formula & space group & functional & remark & result \\
\hline
R-3m RbLaO2(0001) on I-42m Zr3GeO8(001) & - & ML-r2SCAN+rVV10 & this method failed a lab check & ideal work of separation (W_sep) 0.2 J m-2 \\
monoclinic Ca4MgZn9Ge3Ru3 & Pm & ML-r2SCAN meta-GGA & - & unscreened plasma frequency 3.0 eV \\
tetragonal Sc2Ir5GeC2 (111) surface & P4/mbm & ML-r2SCAN meta-GGA & - & workfunction 4.3 eV \\
Pd3Sn contact on Si(111), with Ag segregated at the interface & - & ML-r2SCAN with HSE06 band edges & this method failed a lab check & electron injection barrier 0.6 eV \\
orthorhombic cupric tungstate (001) surface & Imma & ML-r2SCAN+U+rVV10 & - & VBM depth below vacuum 8.1 eV \\
monoclinic K2GeSe3O12 & C2 & ML-r2SCAN meta-GGA & - & valence-band hole effective mass 8 m0 \\
a-Sc0.7Ca0.3ON0.43 on top of GaN & - & ML-r2SCAN with hybrid band edges & a learned potential made the glass; this method failed a lab check & conduction band offset ΔEc (positive if lower in GaN) 1.3 eV \\
monoclinic Sn6GeF16 & C2/c & ML-HSE06+D3 & - & predicted Eg 4.8 eV \\
In0.9375Al0.0625As0.3125P0.6875/In0.875Ga0.125As on GaSb(001) & - & ML-HSE06+SOC & this method failed a lab check & valence band offset ΔEv (positive if lower in In0.875Ga0.125As) -0.2 eV \\
LaB6 contact on InGaP2(001) & - & ML-r2SCAN with HSE06 band edges & this method failed a lab check & electron injection barrier 0.6 eV \\
cubic MnPd7 (111) surface & Fm-3m & an ML model of the study of adsorption in HSE06 (starting from r2SCAN's structures) & - & CO adsorption energy (HSE06) -1.9 eV \\
monolayer MoSSe (S side down) on ZrSiTe & - & ML-r2SCAN+rVV10 with HSE06 band edges & this method failed a lab check & electron injection barrier 0.6 eV \\